# Learned estimates of DFT results for known or invented materials (not first-principles results)

At the ML-r²SCAN+rVV10 level, Zr2MoPd (Fm-3m) shows a compression modulus of 166 GPa.